Estimates, from a fitted model

Columns: ML-estimated formation enthalpy per atom [eV/atom]; ML-estimated Debye θ [kelvin]
TlHO$_{2}$, -0.85 254
Ho$_{2}$TeO$_{2}$, -3.27 275
cupric iodide, -0.23 134
P$_{4}$N$_{6}$O, -0.64 682
Bi$_{5}$Yb$_{2}$F$_{21}$, -2.99 274
MoNb$_{2}$, -0.09 337
Rh$_{3}$In$_{7}$ (Im$\bar{3}$m, cubic), -0.41 269
Cr$_{11}$Eu, 0.09 442
LiO2Br (Imm2), -0.84 244
AgTiF$_{5}$, -2.84 227
Cu(GaO2)2, -1.85 517
calcium peroxide, -2.26 556
Ag$_{2}$FeGeSe$_{4}$, -0.29 190
Zn$_{2}$C, 0.15 506
WHf, -0.06 268
Nd$_{0.72}$Ho$_{0.28}$, -0.06 163